# Machine-learning estimates for materials that may not exist (not calculations)

We ran ML-r²SCAN on BaZn2Ni2 (I4/mmm) and found that its solar absorptance of an opaque sample is 40 %.